Machine-learning estimates, not calculations

Crystal & Case & Theory & Binding energy Eb for S_N^{+} + V_N^{-} → (S_N–V_N)^{0} (energy cost of separating the pair) [eV] \\
\hline
gallium mononitride & S-vacancy pair (S_N–V_N) & ML-DFT-HSE06 & 1.03 \\